- orthorhombic C3H3Cu3I3N3 [Pnma, #62]: ML-HSE06 estimated band gap 3.04 eV
- triclinic C4H16N10F6Se [P-1, #2]: ML-HSE06 estimated band gap 5.04 eV
- tetragonal HoBi2O4Cl [P4/mmm, #123]: ML-DD-r2SCANH with spin-orbit coupling (remark: 4f levels left out) estimated band gap 2.87 eV
- trigonal NiMnSbO6 [P-31c, #163]: ML-HSE06 estimated band gap 0.00 eV
- trigonal KAu3Se2 [P-3m1, #164]: ML-HSE06 estimated band gap 2.00 eV
- monoclinic Sc5HfSe8 [C2, #5]: ML-HSE06 estimated band gap 0.00 eV
- orthorhombic CuCrAgO4 [Imma, #74]: ML-HSE06 estimated band gap 0.71 eV
- trigonal Zr4Sn2Te5S5 [P3m1, #156]: ML-HSE06 estimated band gap 0.11 eV